Values estimated by a neural network.

1. RhPd2 (space group Pnma): ML-r²SCAN, quasi-harmonic to first order mean linear thermal expansion at 300 K by r2SCAN 11 10⁻⁶/K
2. KNaZn₂As₂ (space group P-1): ML-r²SCAN+rVV10, quasi-harmonic to first order mean linear thermal expansion at 300 K by r2SCAN 21 10⁻⁶/K
3. CsLi₂P (space group P6₃mc): ML-r²SCAN+rVV10, quasi-harmonic to first order mean linear thermal expansion at 300 K by r2SCAN 26 10⁻⁶/K
4. Pb2BrI7 (space group P-1): ML-r²SCAN+rVV10, quasi-harmonic to first order mean linear thermal expansion at 300 K by r2SCAN 30 10⁻⁶/K
5. ZnIn₂Fe (space group Pm): ML-r²SCAN, quasi-harmonic to first order mean linear thermal expansion at 300 K by r2SCAN 20 10⁻⁶/K
6. Sb₄As₃Se (space group Pm): ML-r²SCAN+rVV10, quasi-harmonic to first order mean linear thermal expansion at 300 K by r2SCAN 16 10⁻⁶/K
7. BaIn7 (space group Pmmn): ML-r²SCAN, quasi-harmonic to first order mean linear thermal expansion at 300 K by r2SCAN 21 10⁻⁶/K
8. GaSiIr4 (space group Immm): ML-r²SCAN, quasi-harmonic to first order mean linear thermal expansion at 300 K by r2SCAN 7 10⁻⁶/K
9. Mn₅Co₂₄ (space group I-43m): ML-r²SCAN, quasi-harmonic to first order mean linear thermal expansion at 300 K by r2SCAN 13 10⁻⁶/K
10. Mo₃Al₂ (space group P4/mbm): ML-r2SCAN meta-GGA mean linear thermal expansion at 300 K 7 ppm/K
11. CaAlIn₂Ni₉Au₇ (space group R-3m): ML-r²SCAN, quasi-harmonic to first order mean linear thermal expansion at 300 K by r2SCAN 14 10⁻⁶/K
12. Y₂Mn₇Fe₂Co₁₂ (space group C2/m): ML-r2SCAN meta-GGA mean linear thermal expansion at 300 K 11 ppm/K
13. Ni5Al6O14 (space group P-1): ML-r²SCAN, quasi-harmonic to first order mean linear thermal expansion at 300 K by r2SCAN 7 10⁻⁶/K
14. RbLiMn₂O₈ (space group Imm2): ML-r²SCAN, quasi-harmonic to first order mean linear thermal expansion at 300 K by r2SCAN 29 10⁻⁶/K
15. Mn₂GaB₂ (space group Cmmm): ML-r2SCAN meta-GGA mean linear thermal expansion at 300 K 13 ppm/K
16. Ag₃PS₄ (space group Pmn2₁): ML-r2SCAN meta-GGA mean linear thermal expansion at 300 K 14 ppm/K
17. NiMnP (space group P4/nmm): ML-r2SCAN meta-GGA mean linear thermal expansion at 300 K 14 ppm/K
18. Au2CrGa (space group C2/m): ML-r2SCAN meta-GGA mean linear thermal expansion at 300 K 18 ppm/K
19. Zr₈Al₄C₂O₇ (space group F-43m): ML-r²SCAN, quasi-harmonic to first order mean linear thermal expansion at 300 K by r2SCAN 7 10⁻⁶/K
20. Ga₂Sn₃C₁₅ (space group Cm): ML-r2SCAN meta-GGA mean linear thermal expansion at 300 K 8 ppm/K
21. Ag7Sr8Mg9 (space group P-3m1): ML-r²SCAN, quasi-harmonic to first order mean linear thermal expansion at 300 K by r2SCAN 20 10⁻⁶/K
22. PbZn(BO₃)₂ (space group R-3): ML-r²SCAN, quasi-harmonic to first order mean linear thermal expansion at 300 K by r2SCAN 7 10⁻⁶/K
23. Cu₂ZnGeS₄ (space group I-42m): ML-r2SCAN meta-GGA mean linear thermal expansion at 300 K 10 ppm/K
24. Ti₅Ni₄B₈ (space group Immm): ML-r²SCAN, quasi-harmonic to first order mean linear thermal expansion at 300 K by r2SCAN 7 10⁻⁶/K